Properties predicted by machine learning (not simulated directly):

crystal, space group, method, phonon-limited resistivity at 300 K [μΩ cm]
PrCo2Ge2, I4/mmm, ML-PBEsol, 21
YBe4Ga, F-43m, ML-r2SCAN, 25
Cr13Co2Sn3, Pm-3m, ML-PBEsol, 138
Co3SnSi, Pmmm, ML-r2SCAN, 19